ML-r²SCAN+rVV10 predicts that In(101) on top of rhombohedral trifluoride-structured AlF₃(101̄0) (remark: this method failed a lab check) has an interfacial cleavage energy of 0.2 J/m². ML-optB86b-vdW gives CaHf₄Mn₂ZnSe₁₂ [No. 36] a predicted electronic band gap of 0.4 eV.